Q: What does ML-r²SCAN give for the (100) surface plane of BeAl2S4 [I-42m]?
A: The ionization potential is 6.8 eV.

Task: estimate the ML-r²SCAN result for Zr5RuSb2 [I4/mcm].
Answer: elastic shear modulus 46 GPa

Q: What does ML-DD-RSH-CAM give for the point defect V_O in Li4Sb3NbO12 [R3] (remark: further charges may be stable)?
A: The (0/+1) thermodynamic transition level above the valence band edge is 4.2 eV.

Task: estimate the ML-r²SCAN result for the interface between Sc3Ir and ZrO2 (remark: a learned potential made the glass).
Answer: unrelaxed interfacial separation energy per unit area 4.2 J/m²

Task: estimate the ML-r²SCAN result for Pt3Ir2 [R-3].
Answer: free-carrier plasma frequency 5.9 eV

Task: estimate the ML-DD-RSH-CAM result for the point defect Er_Ca in CaCo2O4 [P42/nbc] (remark: further charges may be stable; 4f levels left out).
Answer: (0/+1) thermodynamic transition level above the valence band edge 2.8 eV

Q: What does ML-r²SCAN give for TlLi2GaS4 [I-4]?
A: The estimated band gap is 2.2 eV.

Task: estimate the ML-r²SCAN result for Ca2ScIrO6 [C2/m].
Answer: bulk elastic modulus 174 GPa

Q: What does ML-r2SCAN and r2SCAN+rVV10 give for ordered TiIn0.5Ga0.5Se2 [I-4]?
A: The electronic contribution to the dielectric constant is 12.

Task: estimate the ML-r²SCAN result for the ScIr/BAs(110) metal-semiconductor junction.
Answer: specific interfacial energy 0.7 J/m²

Q: What does ML-r²SCAN give for As and Ca on each other's sites in CaMg2As2 [P-3m1] (charge: 0)?
A: The site-exchange energy for two neighboring atoms is 6.4 eV.

Task: estimate the ML-r2SCAN, without spin-orbit coupling, over all directions result for K2SrZnSiH2O4 [P1].
Answer: electron band mass 0.6 m0

Q: What does ML-r²SCAN give for the (110) surface plane of K2PbOSe [P-1]?
A: The specific surface energy is 0.2 J/m².

Task: estimate the ML-DD-RSH-CAM result for the point defect Ta_Hf in ordered Hf0.875Zr0.125O2 [P-1] (remark: further charges may be stable).
Answer: (-1/0) thermodynamic transition level above the valence band edge 5.7 eV

Task: estimate the ML-BEEF-vdW, on RPBE's structures result for the (101) surface plane of BaCoGe [P4/nmm].
Answer: adsorption energy ΔE_N calculated with the BEEF-vdW functional -0.5 eV

Task: estimate the ML-r2SCAN+rVV10 result for Mg2SnCl6 [P-31m].
Answer: effective mass (holes) 1.0 m0

Q: What does ML-r2SCAN+rVV10 give for Ta12V8Si5As20 [C2/c]?
A: The bulk elastic modulus is 163 GPa.

Task: estimate the ML-r2SCAN+rVV10 with HSE06 band edges result for Zr3Si(100) on InS(100) (remark: this method failed a lab check).
Answer: Schottky barrier Φ_n 0.3 eV

Q: What does ML-r²SCAN give for SrY4Ti4O15 [P3c1]?
A: The effective mass (holes) is 4 m0.

Task: estimate the ML-r2SCAN+rVV10 with HSE06 band edges result for the Mo(111)/single-layer MoS2 contact (remark: this method failed a lab check).
Answer: Schottky barrier Φ_n 0.7 eV

Q: What does ML-r²SCAN give for the neutral point defect V_Se in Ag2CdSiSeS3 [Cm] (Se-rich)?
A: The E_f is 2.2 eV.

Task: estimate the ML-HSE result for the point defect Cl_F in Ag4Ta7SbF48 [P1] (remark: further charges may be stable).
Answer: (-1/0) thermodynamic transition level above the valence band edge 3.4 eV

Q: What does ML-r²SCAN give for Hf2Ni2Zn3 [C2/m]?
A: The bulk elastic modulus is 143 GPa.

Task: estimate the ML-r²SCAN result for the interface between AgSi3 and ZrO2 (remark: a learned potential made the glass; this method failed a lab check).
Answer: effective work function 3.9 eV